crystal & symmetry & functional & frequency of the highest polar LO mode [cm-1] \\
\hline
SbNa2Se4 & P4/nnc & ML-r²SCAN+rVV10 and r²SCAN & 249 \\
Ca2MgSb2 & Cmc21 & ML-r²SCAN+rVV10 and r²SCAN & 291 \\
BeMnGe2O6 & P-1 & ML-r²SCAN+U and HSE06 & 977 \\
MgRu2O2(SbO4)2 & P1 & ML-r²SCAN+U and HSE06 & 833 \\